Estimated by a model fitted to DFT

| Compound | Functional | Remark | Work of separation [J/m²] |
|---|---|---|---|
| cubic PbTiO3 (110) grown on MoO3 (100) | estimated r2SCAN+rVV10 | - | 0.53 |
| Nb2B3 (010) grown on Cr2AlC (0001) | estimated r2SCAN+rVV10 | - | 4.74 |
| Ti3AlN (100) grown on PtTe2 (0001) | estimated r2SCAN+rVV10 | - | 1.41 |
| P63mc ZnO(10-10) on Fm-3m Li2Te(111) | estimated r2SCAN+rVV10 | - | 1.01 |
| Bi (01-12) grown on AlGaAs2 (100) [zincblende (110)] | estimated r2SCAN+rVV10 | this method failed a lab check: work of separation | 0.74 |
| VP (10-10) grown on InAs (110) | estimated r2SCAN+rVV10 | this method failed a lab check: work of separation | 1.27 |
| W2C (101) grown on BaSiF6 (11-20) | estimated r2SCAN+rVV10 | this method failed a lab check: work of separation | 0.56 |
| Zr2InN (0001) grown on LiNbO2 (0001) | estimated r2SCAN+rVV10 | this method failed a lab check: work of separation | 1.03 |
| Co2B (101) grown on SrSn (001) | estimated r2SCAN+rVV10 | - | 2.06 |
| LaSn3 (110) grown on SrHfO3 (001) | estimated r2SCAN+rVV10 | this method failed a lab check: work of separation | 1 |
| LaSF (001) grown on orthorhombic BaTiO3 (010) | estimated r2SCAN+rVV10 | - | 1.39 |
| YCu5 (0001) grown on InAs (110) | estimated r2SCAN+rVV10 | this method failed a lab check: work of separation | 1.78 |